Output of a DFT surrogate for materials that may not exist (not first-principles results)

ML-r²SCAN run on Ca14Dy4Al12O35 (F23) (remark: 4f levels left out) finished: ∂Eg/∂p = -3 meV/GPa
ML-r²SCAN run on SrSc2SiO6 (C2) finished: ∂Eg/∂p = 16 meV/GPa